Calculated results with some random noise added

compound & space group & system & theory & remark & result \\
\hline
alpha-Al2O3 & - & F on the O sublattice and Zr at a site normally held by Al side by side & approximate HSE06 & - & fixed-charge binding energy (q = +1) 0.43 eV \\
monoclinic HfO2 & P21/c & N on O's site next to interstitial H & approximate HSE06 & the host may rearrange around N_O–H_i(+6); N_O–H_i(+6) may not be converged; N_O(+5) may not be converged & binding energy of the complex formed via N_O(+5) + H_i(+1) → N_O–H_i(+6) -1.05 eV \\
wurtzite GaN & P63mc & Mn on the Ga site paired with a vacancy on the N site & approximate HSE06 & - & binding energy (positive if they attract) (Fermi level at the conduction band's bottom) 1.31 eV \\
wurtzite AlN & - & Ge-on-Al substitution and Be occupying one Al site side by side & approximate HSE06 & - & +1/0 level relative to the VBM 0.16 eV \\